Product: Ni2BiSe2
ML-estimated average atomic volume: 19.37 Å³
Product: K2Fe2Mo3O12
ML-estimated average atomic volume: 18.72 Å³
Product: NaAuW2O8
ML-estimated average atomic volume: 13.23 Å³
Product: LiCaAs3O9
ML-estimated average atomic volume: 12.51 Å³